Calculated results with some random noise added

| formula | case | method | binding energy (positive if they attract) (between neutral defects) [eV] |
|---|---|---|---|
| 3C-SiC | C at a site normally held by Si with one C atom in place of a host Si atom as its nearest neighbour | approximate HSE06 | 0.25 |